* KMnPO₅H (space group P1̄, triclinic): ML-r²SCAN+U hole mass 4.7 m_e
* MgMnTi4N6 (space group P-3m1), (10-13) surface: ML-DFT-r2SCAN surface energy 1.69 J/m²
* MoInSr₂O₆ (space group C2/m, monoclinic): ML-r²SCAN+U and HSE06 static dielectric constant 25.6
* Ce₃BiTe₆ (space group R3̄m, rhombohedral), Te_Bi defect: ML-DFT-HSE06 (remark: further charges may be stable) transition level above valence band (+1/0) 0.64 eV
* VMgCuO₄ (space group Cmcm, orthorhombic), Te_O defect: ML-DFT-HSE06 (remark: further charges may be stable) transition level above valence band (+1/0) 0.80 eV
* HgP₂ (space group C2/c, monoclinic): ML-DFT-r2SCAN bulk modulus 56 GPa
* Cs8U6Pb2Se3S21 (space group Cm): ML-DFT-r2SCAN electronic permittivity by r2SCAN 6.52
* Fe(110) on Ta2B(101) (CuAl2 structure): ML-r²SCAN+rVV10 (remark: this method failed a lab check) work of separation 4.61 J/m²